Surrogate-model predictions

{"formula": "InGaAs2(001) [zincblende (100)]/OsP2(101) interface", "xc": "ML-predicted r²SCAN+rVV10", "work of separation W_sep [J/m^2]": 1.7}
{"formula": "P6/mmm TaB2(10-11) on P63/mmc Co(0001)", "xc": "ML-predicted r²SCAN+rVV10", "work of separation W_sep [J/m^2]": 4.4}
{"formula": "Pd7Se2(001)/PbSb2O6(10-12) interface", "xc": "ML-predicted r²SCAN+rVV10", "remark": "this method failed a lab check: work of separation", "work of separation W_sep [J/m^2]": 1.2}
{"formula": "MoP(10-10)/GdScO3(001) interface", "xc": "ML-predicted r²SCAN+rVV10", "remark": "this method failed a lab check: work of separation", "work of separation W_sep [J/m^2]": 1.4}
{"formula": "CuAu(101) deposited on FeB-type ZrSi(210)", "xc": "ML-predicted r²SCAN+rVV10", "remark": "this method has passed no lab check, and failed one on pairs that react", "work of separation W_sep [J/m^2]": 2.8}
{"formula": "Pnma NiGe(011) on Pmn21 AgCd2GaS4(010)", "xc": "ML-predicted r²SCAN+rVV10", "remark": "this method failed a lab check: work of separation", "work of separation W_sep [J/m^2]": 0.9}
{"formula": "P-31m Ta2N(0001) on P-3m1 BaMg2P2(0001)", "xc": "ML-predicted r²SCAN+rVV10", "remark": "this method failed a lab check: work of separation", "work of separation W_sep [J/m^2]": 2.3}
{"formula": "Fm-3m HfO2(111) on I4/mmm Cs2HgO2(110)", "xc": "ML-predicted r²SCAN+rVV10", "work of separation W_sep [J/m^2]": 0.8}
{"formula": "Cu3Au(100)/ZnGeP2(110) interface", "xc": "ML-predicted r²SCAN+rVV10", "remark": "this method failed a lab check: work of separation", "work of separation W_sep [J/m^2]": 2.2}
{"formula": "CuAlSe2(110)/SrZnO2(101) interface", "xc": "ML-predicted r²SCAN+rVV10", "work of separation W_sep [J/m^2]": 1}
{"formula": "CoSn(10-10)/Cu(100) interface", "xc": "ML-predicted r²SCAN+rVV10", "work of separation W_sep [J/m^2]": 3}
{"formula": "KZnF3(100)/RbTmS2(0001) interface", "xc": "ML-predicted r²SCAN+rVV10", "work of separation W_sep [J/m^2]": 0.4}
{"formula": "GaPO4(10-10)/trigonal SiO2(10-10) interface", "xc": "ML-predicted r²SCAN+rVV10", "work of separation W_sep [J/m^2]": 2.5}
{"formula": "Pnma Cs2S(100) on Pna21 MgGeN2(010)", "xc": "ML-predicted r²SCAN+rVV10", "work of separation W_sep [J/m^2]": 0.5}
{"formula": "WN(10-10)/MgSiAs2(100) interface", "xc": "ML-predicted r²SCAN+rVV10", "remark": "this method failed a lab check: work of separation", "work of separation W_sep [J/m^2]": 1}
{"formula": "LaCuO3(11-20)/Ti2GaN(0001) interface", "xc": "ML-predicted r²SCAN+rVV10", "work of separation W_sep [J/m^2]": 7.5}
{"formula": "Mo3Si(100)/ScGe2(010) interface", "xc": "ML-predicted r²SCAN+rVV10", "work of separation W_sep [J/m^2]": 3.6}
{"formula": "TaSi2(10-11)/W2C(010) interface", "xc": "ML-predicted r²SCAN+rVV10", "work of separation W_sep [J/m^2]": 4.5}
{"formula": "Hf2S(0001)/CuS(0001) interface", "xc": "ML-predicted r²SCAN+rVV10", "work of separation W_sep [J/m^2]": 4.6}
{"formula": "Mo2GaC(0001)/Ge(100) interface", "xc": "ML-predicted r²SCAN+rVV10", "remark": "this method failed a lab check: work of separation", "work of separation W_sep [J/m^2]": 3.2}
{"formula": "TaB(111)/K(110) interface", "xc": "ML-predicted r²SCAN+rVV10", "work of separation W_sep [J/m^2]": 1}
{"formula": "Pm-3n Nb3Au(110) on Ia-3 Dy2O3(110)", "xc": "ML-predicted r²SCAN+rVV10", "remark": "this method failed a lab check: work of separation", "work of separation W_sep [J/m^2]": 2.4}
{"formula": "BaMg2P2(0001)/ferroelectric orthorhombic ZrO2(100) interface", "xc": "ML-predicted r²SCAN+rVV10", "work of separation W_sep [J/m^2]": 1.3}
{"formula": "LaInO3(110)/AlGa3N4(010) [wurtzite (11-20)] interface", "xc": "ML-predicted r²SCAN+rVV10", "work of separation W_sep [J/m^2]": 2.3}
{"formula": "Os(0001) deposited on FeB-type HfSi(210)", "xc": "ML-predicted r²SCAN+rVV10", "remark": "this method has passed no lab check, and failed one on pairs that react", "work of separation W_sep [J/m^2]": 4.6}
{"formula": "V3Ge(110)/In2Si2O7(110) interface", "xc": "ML-predicted r²SCAN+rVV10", "remark": "this method failed a lab check: work of separation", "work of separation W_sep [J/m^2]": 3}
{"formula": "fcc Co(110)/Ag(111) interface", "xc": "ML-predicted r²SCAN+rVV10", "work of separation W_sep [J/m^2]": 2.7}
{"formula": "Ta4AlC3(0001)/NdRhO3(100) interface", "xc": "ML-predicted r²SCAN+rVV10", "remark": "this method failed a lab check: work of separation", "work of separation W_sep [J/m^2]": 5.1}
{"formula": "ε-GaSe(0001)/Mg2Si(111) interface", "xc": "ML-predicted r²SCAN+rVV10", "work of separation W_sep [J/m^2]": 0.4}
{"formula": "YbSi2(10-11)/Hf(0001) interface", "xc": "ML-predicted r²SCAN+rVV10", "work of separation W_sep [J/m^2]": 3.2}
{"formula": "LaPb3(110)/cubic ZrO2(110) interface", "xc": "ML-predicted r²SCAN+rVV10", "remark": "this method failed a lab check: work of separation", "work of separation W_sep [J/m^2]": 1.5}
{"formula": "Ce(001) on SiO2(110) (rutile structure)", "xc": "ML-predicted r²SCAN+rVV10", "remark": "this method failed a lab check: a work of adhesion's change between two substrates", "work of separation W_sep [J/m^2]": 1.9}